Output of a DFT surrogate for real and hypothetical materials

We ran ML-r²SCAN+rVV10 on CaLi2Bi3 [I4/mmm] and found that its estimated bandgap is 0.00 eV.